Estimates for ideal, clean interfaces

When TiTc (111) [Pm-3m] covered by nickel antimonide (10-11) [P63/mmc] is calculated with estimated r2SCAN+rVV10, the work of separation W_sep is 3.79 J/m2.
When sodium bismuthate (0001) [R-3] covered by diyttrium carbide (0001) [R-3m] is calculated with estimated r2SCAN+rVV10 (remark: this method failed a lab check: work of separation), the work of separation W_sep is 6.61 J/m2.
We ran estimated r2SCAN+rVV10 on sodium (100) [Im-3m] covered by SrMg (111) [Pm-3m] and found that its work of separation W_sep is 0.73 J/m2.
When dihafnium sulfide (0001) [P63/mmc] covered by erbium arsenide (100) [Fm-3m] is calculated with estimated r2SCAN+rVV10, the work of separation W_sep is 2.56 J/m2.
We ran estimated r2SCAN+rVV10 on cobalt disilicide (111) [Fm-3m] covered by tantalum digermanide (10-10) [P6222] and found that its work of separation W_sep is 2.82 J/m2.
When Ca(001) on Ga2O3(11−20) (corundum structure) is calculated with estimated r2SCAN+rVV10 (remark: this method failed a lab check: a work of adhesion's change between two substrates), the work of separation W_sep is 2.45 J/m2.
We ran estimated r2SCAN+rVV10 on P4/nmm TaMoN(001) on P4/nmm BaHfN2(001) (remark: this method failed a lab check: work of separation) and found that its work of separation W_sep is 0.77 J/m2.
We ran estimated r2SCAN+rVV10 on C2/m TaTe2(20-1) on P6/mmm YCu5(10-10) and found that its work of separation W_sep is 1.61 J/m2.
We ran estimated r2SCAN+rVV10 on rubidium tetrafluoroaluminate (001) [P4/mbm] covered by dicobalt silicide (100) [Pnma] (remark: this method failed a lab check: work of separation) and found that its work of separation W_sep is 0.23 J/m2.
We ran estimated r2SCAN+rVV10 on the β-gallia-type gallium oxide (010)/copper (001) interface (remark: this method failed a lab check: a work of adhesion's change between two substrates) and found that its work of separation W_sep is 1.77 J/m2.
When niobium carbide (100) [Fm-3m] covered by lutetium (0001) [P63/mmc] is calculated with estimated r2SCAN+rVV10, the work of separation W_sep is 3.07 J/m2.
We ran estimated r2SCAN+rVV10 on alumina (100) [C2/m] covered by Co2FeAl (110) [Fm-3m] (remark: this method failed a lab check: work of separation) and found that its work of separation W_sep is 0.57 J/m2.
We ran estimated r2SCAN+rVV10 on Ca(111) on HfO2(100) (polar orthorhombic hafnia structure) (remark: this method failed a lab check: a work of adhesion's change between two substrates) and found that its work of separation W_sep is 1.67 J/m2.
When P6/mmm YCu5(10-10) on R-3m BaGeF6(11-20) is calculated with estimated r2SCAN+rVV10 (remark: this method failed a lab check: work of separation), the work of separation W_sep is 0.73 J/m2.
We ran estimated r2SCAN+rVV10 on the yttrium orthoaluminate (100)/CuAu (101) interface (remark: this method failed a lab check: a work of adhesion's change between two substrates) and found that its work of separation W_sep is 1.08 J/m2.
When IrGe4 (10-10) [P3121] covered by titanium aluminum carbide 312 (0001) [P63/mmc] is calculated with estimated r2SCAN+rVV10, the work of separation W_sep is 3.9 J/m2.
We ran estimated r2SCAN+rVV10 on Fm-3m TaN(100) on F-43m AgI(110) (remark: this method failed a lab check: work of separation) and found that its work of separation W_sep is 0.78 J/m2.
When cobalt (0001) [P63/mmc] covered by chrome carbide (001) [Pnma] is calculated with estimated r2SCAN+rVV10, the work of separation W_sep is 4.87 J/m2.
When tantalum nitride (10-11) [P-6m2] covered by Mo3B2 (100) [P4/mbm] is calculated with estimated r2SCAN+rVV10, the work of separation W_sep is 4.73 J/m2.
When lead telluride (110) [Fm-3m] covered by niobium (110) [Im-3m] is calculated with estimated r2SCAN+rVV10 (remark: this method failed a lab check: work of separation), the work of separation W_sep is 1.87 J/m2.
We ran estimated r2SCAN+rVV10 on I4/mmm WSi2(110) on R-3m RbNdS2(10-11) (remark: this method failed a lab check: work of separation) and found that its work of separation W_sep is 0.79 J/m2.
We ran estimated r2SCAN+rVV10 on disilicon dinitride oxide (110) [Cmc21] covered by Pd5B2 (100) [C2/c] (remark: this method failed a lab check: work of separation) and found that its work of separation W_sep is 2.5 J/m2.
When the Zr-terminated strontium zirconate (010)/Cu3Au (111) interface is calculated with estimated r2SCAN+rVV10 (remark: this method failed a lab check: a work of adhesion's change between two substrates), the work of separation W_sep is 1.13 J/m2.
We ran estimated r2SCAN+rVV10 on P6/mmm MgB2(10-11) on Fm-3m ZrO2(111) (remark: this method failed a lab check: work of separation) and found that its work of separation W_sep is 1.31 J/m2.
When P63/mmc Ru(10-11) on P-3m1 PdTe2(0001) is calculated with estimated r2SCAN+rVV10, the work of separation W_sep is 2.45 J/m2.
We ran estimated r2SCAN+rVV10 on P4/mbm Hf3Ge2(110) on P3221 SiO2(10-10) (remark: this method failed a lab check: work of separation) and found that its work of separation W_sep is 3.19 J/m2.
We ran estimated r2SCAN+rVV10 on hafnium triselenide (001) [P21/m] covered by AuZn (110) [Pm-3m] (remark: this method failed a lab check: work of separation) and found that its work of separation W_sep is 0.68 J/m2.
When the hafnium nitride (110)/lanthanum (001) interface is calculated with estimated r2SCAN+rVV10 (remark: this method has passed no lab check, and failed one on pairs that react), the work of separation W_sep is 2.96 J/m2.
We ran estimated r2SCAN+rVV10 on the Li-terminated lithium aluminate (101)/indium (101) interface (remark: this method failed a lab check: a work of adhesion's change between two substrates) and found that its work of separation W_sep is 0.5 J/m2.
When zinc metatitanate (10-14) [R-3] covered by TiGa3 (112) [I4/mmm] is calculated with estimated r2SCAN+rVV10 (remark: this method failed a lab check: work of separation), the work of separation W_sep is 1.19 J/m2.
When molybdenum monocarbide (10-10) [P-6m2] covered by tantalum diantimonide (20-1) [C2/m] is calculated with estimated r2SCAN+rVV10, the work of separation W_sep is 2 J/m2.
When cobalt (10-11) [P63/mmc] covered by tantalum nitride (10-10) [P-62m] is calculated with estimated r2SCAN+rVV10, the work of separation W_sep is 3.79 J/m2.